Surrogate-model predictions

corundum (alumina), Ni at an interstitial site neighboring Be at an interstitial site (Ni_i–Be_i)
functional: surrogate HSE
remark: shallow levels aren't counted
(3+/2+) level relative to the valence band maximum: 3.18 eV

cubic scandium oxide, Mn at an interstitial site neighboring Nb at the Sc position (Mn_i–Nb_Sc)
functional: ML-estimated HSE
remark: shallow levels aren't counted
(0/−) level relative to the valence band maximum: 5.02 eV

HfO2 (space group Pca21), La on Hf's site next to interstitial Na
functional: estimated HSE
pairing energy (La_Hf^{+} + Na_i^{+} → (La_Hf–Na_i)^{2+}, positive means attraction): 0.04 eV

beta-gallium oxide, Mo at the Ga position neighboring In at the Ga position (MoGa–InGa)
functional: estimated HSE
pairing energy (In_Ga^{0} + Mo_Ga^{+} → (In_Ga–Mo_Ga)^{+}, positive means attraction): -0.01 eV

α-quartz SiO2 (space group P3221), Br on O's site next to a vacancy of Si
functional: ML-estimated HSE
pairing energy (neutral defects, positive means attraction): 8.62 eV

GaN (space group P63mc), Ti migration by the interstitial mechanism, wurtzite, charge +4
functional: ML-HSE
migration barrier: 1.81 eV

3C-silicon carbide, vacancy-mediated Ni diffusion on the Si sublattice, -1 charge state
functional: ML-estimated HSE
migration barrier: 3.79 eV

rutile GeO2 (space group P42/mnm), N on O's site next to Ta on Ge's site
functional: ML-HSE
pairing energy (N_O^{-} + Ta_Ge^{+} → (N_O–Ta_Ge)^{0}, positive means attraction): 0.61 eV